Neural-network predictions for possibly hypothetical materials (not simulated directly).

| crystal | space group | system | theory | remark | result |
|---|---|---|---|---|---|
| Ca1 Cd1 H1 P1 | P6₃mc, no. 186 | (213̄0)-oriented surface | ML-r2SCAN+rVV10 | - | IP 4.40 eV |
| Gd1 Mg2 Ru2 | P4/nmm, no. 129 | - | ML-DFT-r2SCAN | - | estimated bandgap energy 0.00 eV |
| Al1 Cu1 I2 S1 Zn1 | C222, no. 21 | (0 0 1)-oriented surface | ML-DFT-r2SCAN | - | IP 5.15 eV |
| Ir1 Mg2 Zn1 | Fm3̄m, no. 225 | - | ML-r2SCAN+rVV10 | - | ΔH_f -0.27 eV per atom |
| LiSrOsNiLa6 | F-43m | - | ML-DFT-HSE06 | - | estimated bandgap energy 0.00 eV |
| interface between crystalline ZnMoN₂ and a-HfO₂ | - | - | ML-DFT-r2SCAN | a learned potential made the glass; this method failed a lab check | effective workfunction Φ_eff 4.10 eV |
| Fe1 Lu1 O3 | Pnma, no. 62 | (3 0 1)-oriented surface | ML-DFT-r2SCAN | - | IP 5.51 eV |
| BaGe2O5 | Cmce | interstitial H, in the growth that favours it most | ML-r2SCAN with HSE06 band edges | further charges may be stable | E_form (E_F at midgap) -0.06 eV |
| Al1 O4 Tc1 | I4₁md, no. 109 | (1 1 0)-oriented surface | ML-DFT-r2SCAN | - | surface energy γ 1.27 J m-2 |
| monolayer ZrS3 on PdBi2 | - | - | ML-r2SCAN+rVV10 with HSE06 band edges | this method failed a lab check | Φ_Bn 0.06 eV |
| Ba1 In8 Ni16 Sr7 | P3̄1m, no. 162 | - | ML-DFT-r2SCAN | - | Drude plasma energy ħΩ_p 2.77 eV |
| La1 Ni4 P2 | P4₂/mnm, no. 136 | - | ML-DFT-r2SCAN | - | shear modulus 68 GPa |